{"formula": "gallium selenide monolayer contacted by tin (101)", "xc": "ML-r2SCAN+rVV10", "W_ad (unrelaxed) [J/m²]": 0.28}
{"formula": "tin monosulfide monolayer contacted by 1T-TaSe2", "xc": "ML-r2SCAN+rVV10", "W_ad (unrelaxed) [J/m²]": 0.36}
{"formula": "germanium selenide monolayer contacted by niobium (110)", "xc": "ML-r2SCAN+rVV10", "W_ad (unrelaxed) [J/m²]": 4.53}
{"formula": "bismuth oxychloride monolayer contacted by PtTe", "xc": "ML-r2SCAN+rVV10", "W_ad (unrelaxed) [J/m²]": 0.23}
{"formula": "monolayer MoSi2N4 on CoSi2(111)", "xc": "ML-r2SCAN+rVV10", "W_ad (unrelaxed) [J/m²]": 0.34}
{"formula": "gallium telluride monolayer contacted by tin (100)", "xc": "ML-r2SCAN+rVV10", "W_ad (unrelaxed) [J/m²]": 0.32}
{"formula": "antimony telluride monolayer contacted by palladium (100)", "xc": "ML-r2SCAN+rVV10", "W_ad (unrelaxed) [J/m²]": 2.36}
{"formula": "WSi2N4 monolayer contacted by lead (111)", "xc": "ML-r2SCAN+rVV10", "W_ad (unrelaxed) [J/m²]": 0.31}
{"formula": "monolayer BiOCl on TaC(100)", "xc": "ML-r2SCAN+rVV10", "W_ad (unrelaxed) [J/m²]": 0.48}
{"formula": "arsenene monolayer contacted by vanadium ditelluride", "xc": "ML-r2SCAN+rVV10", "W_ad (unrelaxed) [J/m²]": 0.26}
{"formula": "MoSSe monolayer (Se side down) contacted by vanadium nitride (100)", "xc": "ML-r2SCAN+rVV10", "W_ad (unrelaxed) [J/m²]": 0.57}
{"formula": "bismuth oxybromide monolayer contacted by 1T-TaSe2", "xc": "ML-r2SCAN+rVV10", "W_ad (unrelaxed) [J/m²]": 0.23}